In place of calculations or measurements, all entries below give a machine-learned model's estimate of what the named method would yield. Some random noise has been added.

The bulk-to-interface segregation energy for a substitutional C atom sitting between the VGe2 film and the Si(110) surface (remark: an idealized interface), according to estimated r2SCAN, is about -0.1 eV.
Question: For an extra H atom between lattice sites at the boundary between SiGe(001) and a film of Ru2Si (remark: an idealized interface), what is the interfacial segregation energy in estimated r2SCAN? Answer: about -1.23 eV.
With exchange and correlation described by estimated HSE06, the neutral complex binding energy for monolayer WS2 with P at a site normally held by S sitting right next to the Sc_W substitutional defect is 1.3 eV.
The short answer is that the estimated r2SCAN solute segregation energy (energy with the dopant at its preferred interface site less that with it in the semiconductor) for Al at an interstitial site placed at the Mg-on-SiGe(001) interface (remark: an idealized interface) is -3.5 eV.
The binding energy (cost of moving the two defects far apart, all species neutral) that estimated HSE06 assigns to the N interstitial adjacent to the Au_Zn substitutional defect in ZnO is about 1.96 eV.
Estimated r2SCAN puts the dopant segregation energy for a substitutional Ge atom at the interface between Gd5Si3 (relaxed from COD 1533596) and Si(111) (remark: an idealized interface) at -0.2 eV.
Question: For zinc-blende ZnTe with a vacancy left by a missing Zn atom sitting right next to the Na-on-Zn substitution, what is the neutral complex binding energy in estimated HSE06? Answer: 0.12 eV.
Estimated HSE06 | the first-neighbour pair formed by Au substituting for Ca and an extra Zn atom between lattice sites in fluorite CaF2 | binding energy (energy released when two neutral defects form a neutral pair) | 7.7 eV
In estimated r2SCAN, the bulk-to-interface transfer energy (dopant energy at the best interface site minus that in the semiconductor) associated with Zn on the Ge sublattice at the buried interface of TaMoN-covered Ge(001) (remark: an idealized interface) is -1.0 eV.
In estimated HSE06, the pair binding energy (neutral charge states, negative if unbound) associated with bulk 2H-WSe2 with one As atom in place of a host Se atom sitting right next to F occupying one Se site is 1.51 eV.
